Estimates, from a fitted model

Columns: ML-estimated band gap [electron volts]; ML-estimated maximum zone-centre phonon frequency [cm⁻¹]; ML-estimated volume per atom [Å³]; ML-estimated melting point [kelvins]
K0.8Rb0.2BrF4, 4.02 540 17.97 455
Hg0.56Cd0.44Se, 0.69 191 28.3 1154
MgN$_{14}$PbSi$_9$, 3.82 1127 11.38 1854
K$_2$CoO$_{1.96}$Se$_{0.04}$ (P2$_1$/c, No. 14), 2.19 615 19.47 1139
GeO$_6$Pt$_2$, 2.04 763 10.28 1474
BaPrCuTe$_{0.45}$S$_{2.55}$, 1.93 290 24.9 1552
Ba$_3$Ag$_2$Sn$_2$S$_{7.9}$Te$_{0.1}$, 2.19 354 25.9 1267
CrLa$_2$S$_6$Sc, 1.10 380 20.6 1779
Br$_2$Ca$_3$Fe$_2$O$_5$, 2.03 651 15.47 1515
FeI$_4$Na, 2.63 211 36.9 649
S$_{0.01}$C$_{0.99}$N, 4.70 1424 6.61 1450
Bi1.09Sb0.91Te2S, 0.29 202 30.5 900
Fe$_{0.995}$Mg$_{0.005}$BiO$_3$, 2.25 635 12.87 1326
Ag$_2$NaScCl$_{0.01}$I$_{5.99}$, 2.28 221 35.3 792
NaP$_3$Si$_2$, 1.98 549 20.6 1273
BiInLa$_4$Se$_9$, 1.31 220 27.3 1501
Ni$_3$Se$_8$V$_2$, 0.31 332 19.09 1053
Zn$_{0.43}$Fe$_{0.57}$S (P6$_3$mc, No. 186), 1.68 379 18.78 1481
PS$_{0.96}$O$_{0.04}$, 2.75 673 24.0 575
SrHo2Te4 (Pnma), 1.49 163 33.6 1704
Bi2Se2.47Te0.53, 0.28 164 29.5 959
Sc$_{0.3}$Al$_{0.7}$VO$_4$, 3.23 1005 12.22 1590
Cd$_{0.21}$Hg$_{0.79}$Te, 0.11 151 33.7 942
Cs$_3$GaO$_3$, 3.90 613 23.6 1040